ML-r²SCAN+U gives WMn₂O₆ in Cm, monoclinic a hole mass of 3.4 m_e.
ML-DFT (r2SCAN) predicts that Sc5Mn3Zn3In2Ga5Si2 in F-43m has an energy of formation of -0.44 eV per atom.
ML-DFT (r2SCAN) gives Sc₂Be₁₂Mg₃N₁₂ in P3̄1m, trigonal an energy of formation of -1.30 eV per atom.
ML-r²SCAN+rVV10 with HSE06 band edges predicts that Dy substituting for Pt in Pt₂RbSe₃ in I4̄3m, cubic (remark: further charges may be stable; 4f levels left out) has a transition level above valence band (0/-1) of 1.31 eV.
ML-TASK gives MgV₂O₆ (magnesium metavanadate) in C2/m, monoclinic a predicted band gap of 3.12 eV.
ML-DFT (r2SCAN) predicts that (SiO₂)₀.₇₅₄(Ga₂O₃)₀.₁₄₃(MgO)₀.₁₀₃ glass (remark: a learned potential made the glass) has a static dielectric constant of 5.54.
ML-r²SCAN+rVV10 predicts that Im-3m W(110) on Pnnm InS(100) (remark: this method failed a lab check) has a work of separation of 2.51 J/m².
ML-DFT (r2SCAN) gives AgMgBa₃ in Cmcm, orthorhombic a shear modulus of 8.2 GPa.
ML-hybrid DFT (HSE06) gives OsSbSe in P2₁/c, monoclinic a predicted band gap of 1.65 eV.
ML-hybrid DFT (HSE06) gives Ba₂OSe in I4̄2d, tetragonal an electronic permittivity of 4.30.
ML-DFT (r2SCAN) gives K₂ZnF₄ (potassium tetrafluorozincate) in Pbam, orthorhombic a hole mass of 7.4 m_e.
ML-DFT (r2SCAN) gives SnAg₂BaS₄ in I222, orthorhombic a mean electron mass of 0.29 electron masses.